Predictions of a model fitted to DFT for materials that may not exist

According to ML-r2SCAN+U, La2NiCoO6 in R-3 has an effective mass of a hole (m*_h) of 0.65 m₀.

At the ML-r²SCAN level, Sr3Ca2TaFeO12 in P4bm shows an effective mass of a hole (m*_h) of 2.62 m₀.